Output of a DFT surrogate for materials that may not exist (not calculations).

With ML-r2SCAN, we obtain for Cu2 O9 Zn7(100) surface (P-1, #2) (from the bulk band edges) a VBM depth below vacuum of 5.3 eV. Calculations on the (110) face of manganese sulfate (MnSO4) (Pnma, #62) (from the bulk band edges) with ML-HSE06 yield a VBM depth below vacuum of 8.6 eV.